Surrogate-model predictions

Formula & Method & Remark & Work of separation [J/m²] \\
\hline
cubic YB$_6$(110) covered by cubic MgAu(111) & ML-predicted r2SCAN+rVV10 & - & 2.31 \\
monoclinic ZrTe$_3$(001) covered by hexagonal PdTe(10$\bar{1}$0) & ML-predicted r2SCAN+rVV10 & - & 0.31 \\
Ta(110) on InTaO4(−111) (wolframite structure) & ML-predicted r2SCAN+rVV10 & this method failed a lab check: a work of adhesion's change between two substrates & 2.67 \\
hexagonal AlTi$_4$N$_3$(0001) covered by hexagonal ThNi$_2$(10$\bar{1}$1) & ML-predicted r2SCAN+rVV10 & - & 3.9 \\
Cmcm Hf3AlN(001) on P-62m Pd2Si(11-21) & ML-predicted r2SCAN+rVV10 & - & 3.57 \\
P-3m1 Ag2F(10-10) on Fmmm Rb2P3(001) & ML-predicted r2SCAN+rVV10 & this method failed a lab check: work of separation & 0.61 \\
orthorhombic YGe$_3$(001) covered by tetragonal W$_2$B(211) & ML-predicted r2SCAN+rVV10 & - & 3.26 \\
P4132 Ta3Al2C(100) on Fm-3m RbBr(100) & ML-predicted r2SCAN+rVV10 & this method failed a lab check: work of separation & 0.77 \\
hexagonal Ta$_2$AlC(0001) covered by rhombohedral Ni$_3$C(10$\bar{1}$4) & ML-predicted r2SCAN+rVV10 & - & 5.22 \\
hexagonal Be(10$\bar{1}$0) covered by orthorhombic W$_2$C(010) & ML-predicted r2SCAN+rVV10 & - & 4.19 \\
P63/mmc Ti2GaC(0001) on P42/mnm Ti2N(110) & ML-predicted r2SCAN+rVV10 & - & 3.48 \\
rhombohedral Ga$_2$O$_3$(0001) covered by hexagonal Ti$_2$AlN(0001) & ML-predicted r2SCAN+rVV10 & this method failed a lab check: work of separation & 3.36 \\
C2/m Pt3Si(10-1) on Pm-3m Na3OCl(110) & ML-predicted r2SCAN+rVV10 & this method failed a lab check: work of separation & 1.61 \\
hexagonal BaAgP(0001) covered by hexagonal Si$_3$N$_4$(10$\bar{1}$0) & ML-predicted r2SCAN+rVV10 & - & 1.4 \\
rhombohedral RbErO$_2$(10$\bar{1}$4) covered by orthorhombic Y$_4$C$_5$(110) & ML-predicted r2SCAN+rVV10 & this method failed a lab check: work of separation & 1.06 \\
cubic Pd(110) covered by tetragonal Zr$_3$Te(110) & ML-predicted r2SCAN+rVV10 & - & 5.63 \\
Zr-terminated SrZrO$_3$(101) (orthorhombic perovskite structure)–Ce(111) interface & ML-predicted r2SCAN+rVV10 & this method failed a lab check: a work of adhesion's change between two substrates & 1.75 \\
YB-terminated YB$_2$(11$\bar{2}$1) (aluminium diboride structure)–Ga(010) interface & ML-predicted r2SCAN+rVV10 & this method has passed no lab check, and failed one on pairs that react & 1.99 \\
P-421c Pd4Se(100) on Pm-3n Nb3Pt(110) & ML-predicted r2SCAN+rVV10 & - & 4.89 \\
R-3m Sb2Te2Se(0001) on P21 HfZrO4(001) [ferroelectric hafnia (100)] & ML-predicted r2SCAN+rVV10 & - & 0.36 \\
tetragonal Bi$_2$O$_2$Te(103) covered by hexagonal AlTi$_4$N$_3$(0001) & ML-predicted r2SCAN+rVV10 & this method failed a lab check: work of separation & 3.59 \\
NaCl(110) (rock salt structure)–Ga(010) interface & ML-predicted r2SCAN+rVV10 & this method failed a lab check: a work of adhesion's change between two substrates & 0.33 \\
Im-3m Mo(100) on Pm-3m PrHg(100) & ML-predicted r2SCAN+rVV10 & - & 3.23 \\
tetragonal Ba$_2$HfS$_4$(001) covered by hexagonal NiAs(10$\bar{1}$0) & ML-predicted r2SCAN+rVV10 & this method failed a lab check: work of separation & 0.59 \\
orthorhombic Sc$_2$Te$_3$(001) covered by cubic InAs(110) & ML-predicted r2SCAN+rVV10 & - & 0.96 \\
GaN(10$\bar{1}$0) (wurtzite structure)–La(111) interface & ML-predicted r2SCAN+rVV10 & this method failed its lab check & 2.64 \\
Pm-3m YZn(100) on I-43d Sc4C3(110) & ML-predicted r2SCAN+rVV10 & this method failed a lab check: work of separation & 2.31 \\
rhombohedral KYS$_2$(0001) covered by cubic Nb$_3$Al$_2$C(110) & ML-predicted r2SCAN+rVV10 & this method failed a lab check: work of separation & 0.67 \\
tetragonal LaOCl(001) covered by orthorhombic CaZrO$_3$(010) & ML-predicted r2SCAN+rVV10 & - & 0.72 \\
tetragonal MnPt(001) covered by cubic HoHg(100) & ML-predicted r2SCAN+rVV10 & - & 3.2 \\
Pm-3m LuPd(100) on Fm-3m Ni(110) & ML-predicted r2SCAN+rVV10 & - & 4.3 \\
cubic KI(110) covered by orthorhombic Fe$_3$Al$_2$Si$_4$(010) & ML-predicted r2SCAN+rVV10 & this method failed a lab check: work of separation & 0.47 \\